Surrogate-model predictions

[ML-HSE06] ferroelectric orthorhombic HfO2, La on Hf's site next to P on O's site (remark: shallow levels aren't counted): ε(0/-2) referenced to the valence band edge = 2.98 eV
[estimated HSE06] theta-Al2O3 [C2/m], complex of Ba in place of one Al atom and substitutional Mg on the Al sublattice: neutral complex dissociation energy = 1.43 eV
[ML-predicted HSE06] β-Ga2O3, Zr in place of one Ga atom next to a F_i interstitial: binding energy (positive if they attract) (Zr_Ga(+1) + F_i(0) → Zr_Ga–F_i(+1)) = 0.45 eV
[ML-HSE06] 4H-SiC, substitutional Zn on the Si sublattice beside Y on the C site: fixed-charge binding energy for Y_C(+1) + Zn_Si(-2) → Y_C–Zn_Si(-1) = 2.26 eV
[ML-HSE06] 2H-AlN, single La atom replacing Al paired with the Ti-on-Al substitution at nearest-neighbour distance: binding energy (positive if they attract) (La_Al(0) + Ti_Al(-1) → La_Al–Ti_Al(-1)) = 0.28 eV
[ML-estimated HSE06] monoclinic ZrO2, Cu_i defect immediately neighbouring the F-on-O substitution (remark: shallow levels aren't counted): -1/-2 ionization level above the VBM = 5.17 eV
[estimated HSE06] wurtzite GaN, Ba atom occupying a Ga site paired with N on the Ga site (remark: shallow levels aren't counted): -1/-2 level, VBM-referenced = 3.13 eV
[ML-estimated HSE06] alpha-quartz SiO2, substitutional barium on the silicon sublattice next to substitutional nitrogen on the oxygen sublattice (remark: shallow levels aren't counted): 0/-1 charge-state transition energy above the VBM = 3.07 eV
[surrogate HSE06] Si3N4, diffusing C interstitials in the 0 charge state, β-phase: migration barrier = 1.14 eV
[ML-estimated HSE06] HfZrO4 [Pc], nearest-neighbour pair of the Lu_Zr substitutional defect and the O interstitial, an ordered alloy: energy lowering upon pairing, Lu_Zr(-1) + O_i(-2) → Lu_Zr–O_i(-3) = 0.07 eV